These calculated values have been blurred a little, so none is exact.

Estimated electron barrier from the first layer into the second for the AlAs/In$_{0.125}$Al$_{0.875}$As interface, (110) orientation, at the in-plane lattice constant of In$_{0.625}$Ga$_{0.375}$P (approximate HSE06 + SOC): about 0.04 eV.
With approximate HSE06 + SOC, the electron barrier from the first layer into the second for the Zn$_{0.25}$Mg$_{0.75}$S$_{0.9375}$Te$_{0.0625}$/MgS interface, (001) orientation, at the in-plane lattice constant of GaAs is about 0.30 eV.
Approximate HSE06 + SOC | the GaAs$_{0.625}$Sb$_{0.375}$/Al$_{0.25}$Ga$_{0.75}$As$_{0.5}$Sb$_{0.5}$ interface, (001) orientation, at the in-plane lattice constant of InP | electron barrier from the first layer into the second | 0.48 eV
We consider the In$_{0.8125}$Ga$_{0.1875}$P/In$_{0.875}$Ga$_{0.125}$As interface, (001) orientation, at the in-plane lattice constant of InP, for which the approximate HSE06 + SOC electron barrier from the first layer into the second is about -0.47 eV.
If you need the electron barrier from the first layer into the second for the CdS/Hg$_{0.3125}$Mg$_{0.6875}$S$_{0.875}$Te$_{0.125}$ interface, (001) orientation, at the in-plane lattice constant of InP, approximate HSE06 + SOC gives about 0.21 eV.
Within the approximate HSE06 + SOC approximation, the electron barrier from the first layer into the second for the AlSb/In$_{0.1875}$Ga$_{0.8125}$Sb interface, (001) orientation, at the in-plane lattice constant of GaSb takes the value -0.50 eV.
Method: approximate HSE06 + SOC; property: electron barrier from the first layer into the second; structure: the AlAs/ZnS$_{0.6875}$Te$_{0.3125}$ interface, (110) orientation, at the in-plane lattice constant of GaAs (remark: this method failed a lab check: barrier for electrons); value: about -0.34 eV.
If you need the electron barrier from the first layer into the second for the InP/In$_{0.75}$Al$_{0.25}$As$_{0.4375}$P$_{0.5625}$ interface, (001) orientation, at the in-plane lattice constant of InP, approximate HSE06 + SOC gives 0.2 eV.
When the MgS/ZnS$_{0.375}$Se$_{0.625}$ interface, (001) orientation, at the in-plane lattice constant of Hg$_{0.5}$Zn$_{0.5}$S is treated with approximate HSE06 + SOC, the electron barrier from the first layer into the second is about -0.5 eV.
The value we adopt for the approximate HSE06 + SOC electron barrier from the first layer into the second of the In$_{0.0625}$Al$_{0.875}$Ga$_{0.0625}$As/Zn$_{0.375}$Cd$_{0.0625}$Mg$_{0.5625}$S$_{0.75}$Se$_{0.125}$Te$_{0.125}$ interface, (110) orientation, at the in-plane lattice constant of Ge (remark: this method failed a lab check: barrier for electrons) is -0.12 eV.
For the Al$_{0.375}$Ga$_{0.625}$As$_{0.875}$Sb$_{0.125}$/Al$_{0.1875}$Ga$_{0.8125}$As interface, (001) orientation, at the in-plane lattice constant of GaAs, approximate HSE06 + SOC gives the electron barrier from the first layer into the second as about -0.3 eV.
We report the approximate HSE06 + SOC electron barrier from the first layer into the second for In0.6875Ga0.3125As/InAs0.25P0.75 on InP(001) as 0.3 eV.
With approximate HSE06 + SOC, the electron barrier from the first layer into the second for the GaSb/In$_{0.5}$Ga$_{0.5}$As$_{0.375}$Sb$_{0.625}$ interface, (001) orientation, at the in-plane lattice constant of AlSb is about -0.28 eV.
